Machine-learning estimates, not calculations

Q: What does surrogate HSE06 give for In on Zr's site next to Mg on Zr's site in baddeleyite (ZrO2) (remark: shallow levels aren't counted)?
A: The E(+1/0) − E_VBM is 0.57 eV.

Task: estimate the ML-estimated HSE06 result for the nearest-neighbour configuration of a single Cd atom replacing Hf and the In-on-Hf substitution in polar orthorhombic HfO2 (remark: shallow levels aren't counted).
Answer: energy of the +1/0 transition above the valence band top 0.52 eV

Q: What does ML-HSE06 give for Bi on Si's site next to interstitial O in 4H-SiC?
A: The binding energy when E_F lies at the conduction band's bottom is -0.1 eV.